Crystal, Theory, Remark, Mass density (ρ) [g/cm³]
melt-quenched amorphous La14Al12.9Ti11O62.2, ML-r2SCAN+rVV10, a learned potential made the glass, 4.73